compound  symmetry  method  plasma frequency [eV]
Sc2MgPd4Zn  R-3m  ML-r²SCAN  5.75